Estimates from a network trained on simulations for possibly hypothetical materials

1. Y/diamond(110) interface: ML-r2SCAN with HSE06 band edges (remark: this method failed a lab check) n-SBH 4.22 eV
2. Ba<sub>2</sub>Mg<sub>3</sub>AgGe<sub>4</sub> (space group P-4m2), (Ag_Ge + Ge_Ag) defect complex, charge: 0: ML-r2SCAN meta-GGA formation energy of a close antisite pair -0.13 eV
3. LuMn<sub>4</sub>Ca<sub>8</sub> (space group I4/mmm), V<sub>Ca</sub><sup>×</sup>, Ca-rich conditions: ML-r2SCAN meta-GGA formation enthalpy 1.15 eV
4. amorphous Ga<sub>0.8</sub>Al<sub>0.2</sub>O<sub>1.5</sub>/SiGe stack: ML-r2SCAN with hybrid band edges (remark: a learned potential made the glass; this method failed a lab check) conduction band offset (Ga<sub>0.8</sub>Al<sub>0.2</sub>O<sub>1.5</sub> relative to SiGe) 0.02 eV
5. amorphous SiO<sub>2</sub>/HfO<sub>2</sub> with a mixed-oxide dipole layer (75% Th, 25% Y): ML-r2SCAN meta-GGA (remark: a learned potential made the glass; this method failed a lab check; the HfO2 is largely crystalline) threshold voltage shift -0.381 V
6. Eu/ZnSe(110) interface: ML-r2SCAN with HSE06 band edges (remark: this method failed a lab check) n-SBH 0.30 eV
7. a-Sb<sub>43</sub>Se<sub>36</sub>Te<sub>21</sub>: ML-r2SCAN+rVV10 (remark: a learned potential made the glass) mass density 5.52 g cm⁻³
8. a-Si–B–H (43 at.% Si, 37 at.% B and 20 at.% H, mass density 2.037 g cm⁻³): ML-r2SCAN+rVV10 (remark: a learned potential made the glass) formation energy per atom 0.20 eV/atom
9. SnS monolayer contacted by 1T-TaS<sub>2</sub>: ML-r2SCAN+rVV10 with HSE06 band edges (remark: this method failed a lab check) n-SBH 1.80 eV
10. a-Hf<sub>8</sub>S<sub>70</sub>Zr<sub>22</sub>: ML-r2SCAN meta-GGA (remark: a learned potential made the glass) static relative permittivity ε<sub>r</sub> 16.9
11. MgV<sub>2</sub>Ir<sub>3</sub> (space group P4/mmm): ML-r2SCAN meta-GGA Drude plasma energy ħΩ_p 4.59 eV
12. HfPbF<sub>6</sub> (space group P3m1): ML-HSE06 hybrid DFT estimated bandgap energy 6.95 eV
13. amorphous Sn57Bi24W19 oxide: ML-r2SCAN meta-GGA (remark: a learned potential made the glass) static relative permittivity ε<sub>r</sub> 17.1
14. film of Os(0001) on rhombohedral trifluoride-type AlF<sub>3</sub>(01−12): ML-r2SCAN+rVV10 with HSE06 band edges n-SBH 2.42 eV
15. Al<sub>x</sub>Ga<sub>1−x</sub>Sb (x = 0.3125)–InAs<sub>1−x</sub>Sb<sub>x</sub> (x = 0.25) heterointerface, (001) orientation, at the in-plane lattice constant of In<sub>0.625</sub>Al<sub>0.375</sub>As: ML-HSE06 + spin-orbit coupling (remark: this method failed a lab check) valence band offset (Al<sub>0.3125</sub>Ga<sub>0.6875</sub>Sb relative to InAs<sub>0.75</sub>Sb<sub>0.25</sub>) 0.23 eV
16. Pr<sub>2</sub>ZrO<sub>5</sub> (space group Cmcm), (011) face: ML-r2SCAN+rVV10 (remark: 4f levels left out) E<sub>vac</sub> − E<sub>VBM</sub> 5.55 eV
17. KBaSb (space group F-43m): ML-r2SCAN meta-GGA isotopically pure average lattice thermal conductivity at 300 K (r2SCAN, BTE) 2.21 W m-1 K-1
18. Pt(111) on LaInO3(100) (orthorhombic perovskite structure): ML-r2SCAN+rVV10 with HSE06 band edges n-SBH 2.15 eV
19. a-Si<sub>0.55</sub>Al<sub>0.28</sub>Ta<sub>0.17</sub>O<sub>1.945</sub>: ML-r2SCAN meta-GGA (remark: a learned potential made the glass) formation energy per atom -2.95 eV/atom
20. Cs<sub>2</sub>Ba<sub>2</sub>CaO<sub>4</sub> (space group P1): ML-r2SCAN+rVV10 estimated bandgap energy 2.15 eV
21. La<sub>2</sub>BaPbSe<sub>5</sub> (space group Cmc2<sub>1</sub>): ML-r2SCAN meta-GGA effective mass of holes 0.72 m0
22. MgMn<sub>4</sub>FeBiSb<sub>2</sub> (space group P1): ML-r2SCAN meta-GGA intrinsic resistivity at 300 K 118 μΩ·cm
23. SrSi/β-Ga<sub>2</sub>O<sub>3</sub>(001) interface: ML-r2SCAN with HSE06 band edges (remark: this method failed a lab check) n-SBH -0.16 eV
24. PbTiO3 (space group P4mm), Nb on Ti's site: ML-r2SCAN with HSE06 band edges (remark: further charges may be stable) (0/-) thermodynamic transition level above the valence band edge 3.16 eV
25. K3Nb2Ag3S4O4 (space group Pmn21): ML-r2SCAN meta-GGA effective mass of holes 1.56 m0
26. Mg2TiO4 (space group P4322), Ti vacancy, in the growth that favours it most: ML-r2SCAN with HSE06 band edges (remark: further charges may be stable) defect formation energy with E<sub>F</sub> halfway between the VBM and CBM 5.69 eV
27. B<sub>33</sub>Ti<sub>22</sub>Y<sub>45</sub> metallic glass: ML-r2SCAN meta-GGA (remark: a learned potential made the glass) formation energy per atom -0.09 eV/atom
28. V<sub>13</sub>Mo<sub>3</sub> (space group Amm2): ML-r2SCAN meta-GGA intrinsic resistivity at 300 K 26.8 μΩ·cm
29. BaSrGd<sub>4</sub>O<sub>8</sub> (space group Ibam): ML-r2SCAN meta-GGA incompressibility 117 GPa
30. Nb2O5 (space group C2/c): ML-r2SCAN meta-GGA (remark: without LO-TO splitting) ω<sub>max</sub>(Γ) 931 cm^-1
31. film of Pd(001) on TiAl-terminated antiperovskite-type Ti<sub>3</sub>AlN(001): ML-r2SCAN+rVV10 (remark: this method failed a lab check) W<sub>sep</sub> 4.93 J m⁻²
32. Y<sub>6</sub>Rh<sub>2</sub>B (space group P2<sub>1</sub>/c): ML-r2SCAN meta-GGA Drude plasma energy ħΩ_p 1.57 eV